Machine-learning estimates, not calculations

{"formula": "alpha-Al2O3", "sg": "R-3c", "case": "1NN complex of one Zr atom in place of a host Al atom with Fe at a site normally held by Al", "xc": "surrogate HSE06", "remark": "shallow levels aren't counted", "+2/+1 ionization level above the VBM [eV]": 0.74}
{"formula": "monoclinic HfO2", "case": "nearest-neighbour pair of S on the O sublattice and As on the Hf sublattice", "xc": "ML-estimated HSE06", "remark": "shallow levels aren't counted", "transition level above valence band (+3/+1) [eV]": 1.7}
{"formula": "quartz (SiO2)", "sg": "P3221", "case": "extra Si atom between lattice sites in the first coordination shell of the Li interstitial", "xc": "ML-predicted HSE06", "remark": "shallow levels aren't counted", "(+1/0) level measured from the valence band maximum [eV]": 4.87}
{"formula": "hafnon, HfSiO4", "case": "Mg atom occupying a Hf site paired with a missing O atom", "xc": "surrogate HSE06", "remark": "shallow levels aren't counted", "transition level above valence band (-2/-4) [eV]": 7.19}
{"formula": "hexagonal GeO2", "case": "Ta_Ge substitutional defect directly beside the Nb-on-Ge substitution", "xc": "ML-HSE06", "remark": "shallow levels aren't counted", "ε(+2/+1) referenced to the valence band edge [eV]": 3.78}
{"formula": "4H-SiC", "case": "Sc on Si's site next to Sr on C's site", "xc": "ML-estimated HSE06", "remark": "shallow levels aren't counted", "transition level above valence band (+1/0) [eV]": 1.38}
{"formula": "monoclinic ZrO2", "case": "single B atom replacing Zr and N at an interstitial site on neighbouring sites", "xc": "ML-estimated HSE06", "remark": "shallow levels aren't counted", "+4/+3 level, VBM-referenced [eV]": 0.71}
{"formula": "hexagonal GaN", "case": "F_N substitution paired with a Hf atom occupying a Ga site", "xc": "ML-estimated HSE06", "remark": "shallow levels aren't counted", "E(+3/+1) − E_VBM [eV]": 1.89}
{"formula": "h-BN", "case": "B interstitial and Lu occupying one B site side by side", "xc": "surrogate HSE06", "remark": "shallow levels aren't counted", "-1/-2 thermodynamic level (from VBM) [eV]": 5.1}
{"formula": "β-Ga2O3", "case": "C_Ga-V_Ga complex", "xc": "ML-predicted HSE06", "remark": "shallow levels aren't counted", "ε(+1/0) referenced to the valence band edge [eV]": 1.24}
{"formula": "cubic Sc2O3", "sg": "Ia-3", "case": "N on O's site next to P on O's site", "xc": "ML-estimated HSE06", "remark": "shallow levels aren't counted", "position of the +6/+4 level above the VBM [eV]": 1.27}
{"formula": "Hf0.5Zr0.5O2 in hafnia's polar orthorhombic form, with Hf and Zr in alternate (001) planes", "case": "1NN complex of the P_Hf substitutional defect with N at a site normally held by O", "xc": "ML-estimated HSE06", "remark": "shallow levels aren't counted", "+6/+4 thermodynamic level (from VBM) [eV]": 1.08}
{"formula": "rock-salt MgO", "case": "complex of calcium substituting for magnesium and hafnium in place of one magnesium atom", "xc": "estimated HSE06", "remark": "shallow levels aren't counted", "(+1/0) level measured from the valence band maximum [eV]": 5.67}
{"formula": "bixbyite In2O3", "case": "one Lu atom in place of a host In atom immediately neighbouring an extra F atom between lattice sites", "xc": "surrogate HSE06", "remark": "shallow levels aren't counted", "thermodynamic 0/-1 level above the valence band [eV]": 1}
{"formula": "wurtzite AlN", "sg": "P63mc", "case": "Zr substituting for Al paired with an extra C atom between lattice sites at nearest-neighbour distance", "xc": "estimated HSE06", "remark": "shallow levels aren't counted", "transition level above valence band (+1/0) [eV]": 2.8}
{"formula": "zircon, ZrSiO4", "case": "S-on-O substitution directly beside Ti occupying one Zr site", "xc": "estimated HSE06", "remark": "shallow levels aren't counted", "+4/+2 level, VBM-referenced [eV]": 0.96}